Output of a DFT surrogate (not first-principles results).

When ZrN on InAs(001) is calculated with ML-r2SCAN, the interface energy per unit area is 1.3 J/m2.

When Ag2AuTaS4 (Pmn21) is calculated with ML-r2SCAN+rVV10, without spin-orbit coupling, averaged at 300 K, over all directions, the average hole effective mass is 1.1 m₀.

When Ce2La17Zn4 (I-42m) is calculated with ML-r2SCAN, the Drude plasma energy ħΩ_p is 1.6 eV.

We ran ML-r2SCAN, from the Fermi surface on ZrZn12Ga2Cu9 (P4/mmm) and found that its mean plasma frequency is 5.5 eV.

When amorphous Si–Hf–O–N (30.6 at.% Si, 6.3 at.% Hf, 41.6 at.% O and 21.5 at.% N) is calculated with ML-r2SCAN with HSE06's shift (remark: a learned potential made the glass; this method failed a lab check), the estimated optical band gap (Tauc) is 4.5 eV.

We ran ML-r2SCAN on Hf6Ge2B (Immm) and found that its Drude plasma energy ħΩ_p is 2.3 eV.

We ran ML-r2SCAN on ordered Sn0.25Si0.75 (210) (Pm-3m) and found that its surface formation energy is 0.6 J/m2.

We ran ML-r2SCAN+U and HSE06 on BaSr3Mg2O8 (P-1) and found that its low-frequency dielectric constant is 16.